According to ML-DFT-HSE06, CaNb2O6 (space group Pm-3, No. 200) has a high-frequency dielectric constant ε∞ of 5.22.
According to ML-r2SCAN+rVV10, melt-quenched amorphous Pb0.7Ba0.12Si0.12Al0.06O1.15 (remark: a learned potential made the glass) has a mass density of 7.13 g/cm^3.
At the ML-r2SCAN+rVV10 level, 2L-GeBi2Te4 (remark: this method failed a lab check) shows a work of separation of 0.314 J/m2.
According to ML-r2SCAN+rVV10 with HSE06 band edges, cubic Rb2O (111) covered by cubic GeTe (111) has a band offset VBM(film) − VBM(substrate) of 0.54 eV.
According to ML-DFT-r2SCAN, Ca2Si3GeWN8 (space group I-4, No. 82) has a static dielectric constant of 14.2.
According to ML-DFT (LDA), the (2 1 1) facet of SrHg2Ru (space group Fm-3m, No. 225) has a workfunction of 3.34 eV.
According to ML-r2SCAN+rVV10, C16H12N2O4PbS (space group P-1, No. 2) has an electron effective mass of 6.0 m_e.
At the ML-HSE06 + spin-orbit coupling level, the InGaAs (In fraction 0.5625)–InAlAs (In fraction 0.0625) heterointerface, strained to In0.375Al0.625As (001) (remark: this method failed a lab check) shows a band offset CBM(second layer) − CBM(first layer) of 0.66 eV.
At the ML-DFT-r2SCAN level, Na8Li4Ir3C6 (space group P-1, No. 2) (remark: without LO-TO splitting) shows an ω_max(Γ) of 1534 cm-1.
According to ML-DFT-r2SCAN, Co/Al site exchange in Co5Al3 (space group Cmmm, No. 65) (charge: 0) has an E_f (close antisite pair) of 0.54 eV.
At the ML-r2SCAN+rVV10 level, a neutral silver vacancy (VAg) in SiAg6SnAuF15 (space group P4_2/nnm, No. 134) (in the silver-rich limit) shows a ΔEf of 0.37 eV.
At the ML-r2SCAN+rVV10 level, bilayer Zr2AsTe2 (remark: this method failed a lab check) shows a work of separation of 0.359 J/m2.
At the ML-DFT-r2SCAN level, melt-quenched amorphous Sn0.42Zn0.36Ga0.22O1.53 (remark: a learned potential made the glass) shows a static relative permittivity εr of 14.0.
At the ML-DFT-HSE06 level, W on Nb's site in CuNbO3 (space group C2/m) (remark: further charges may be stable) shows an E(+/0) - E_VBM of 1.47 eV.
According to ML-r2SCAN+rVV10, single-layer α-In2Se3 (octahedral In down) on an As (01-12) electrode has an unrelaxed work of separation W_sep of 0.35 J/m2.
According to ML-HSE06 + spin-orbit coupling, the InGaAs (In fraction 0.5)–ZnMgSe (Zn fraction 0.5625) heterointerface, strained to In0.25Al0.75As (001) (remark: this method failed a lab check) has a band offset VBM(first layer) − VBM(second layer) of 1.36 eV.
At the ML-DFT-r2SCAN level, CsRbGdLuMn2S6 (space group P2221) (at 300 K) shows an isotopically pure κph of 1.38 W m-1 K-1.
At the ML-DFT-r2SCAN level, SrSnS2 (space group R-3m, No. 166) shows a heat of formation of -1.40 eV/atom.
According to ML-r2SCAN+rVV10 with HSE06 band edges, the C15 ZrW2 (111)/cubic MgAl2O4 (111) contact (remark: this method failed a lab check) has a Schottky barrier to the conduction band of 2.31 eV.
According to ML-DFT-r2SCAN, an isolated Ni solute atom in bcc W has a heat of solution with respect to the pure elemental solute of 1.28 eV.
According to ML-DFT-r2SCAN, Ca21Al9Si9Ni (space group P-1, No. 2) (remark: without LO-TO splitting) has an ω_max(Γ) of 374 cm-1.
At the ML-DFT-r2SCAN level, TcTeS (space group P2_1/c, No. 14) shows a static dielectric constant of 19.8.
According to ML-DFT-r2SCAN, SrLi3Np2Mn2AgS10 (space group C2/m, No. 12) (T/K = 300) has an isotopically pure κph of 1.01 W m-1 K-1.
At the ML-DFT-HSE06 level, KSnN3 (space group P1) shows a static dielectric constant of 7.8.